Estimates for ideal, clean interfaces

compound, functional, remark, work of separation [J/m²]
Pt (111)/ZrN (001) (rock salt structure) interface, surrogate r²SCAN+rVV10, "this method has passed no lab check, and failed one on pairs that react", 4.01